Approximate values from a learned model for materials that may not exist (not calculations)

When amorphous silicon zirconium aluminum boron oxynitride (Si0.71Zr0.13Al0.1B0.06O1.373N0.365) is calculated with ML-r2SCAN meta-GGA (remark: a learned potential made the glass), the static relative permittivity is 6.4.
When amorphous silicon calcium boron oxynitride (Si0.38Ca0.35B0.27O0.922N0.395) is calculated with ML-r2SCAN meta-GGA (remark: a learned potential made the glass), the static relative permittivity is 9.
We ran ML-r2SCAN meta-GGA on a-Ga0.52Zn0.42W0.06O1.38 (remark: a learned potential made the glass) and found that its static relative permittivity is 12.
We ran ML-r2SCAN meta-GGA on amorphous La54Mg40Co6 oxide (remark: a learned potential made the glass) and found that its static relative permittivity is 21.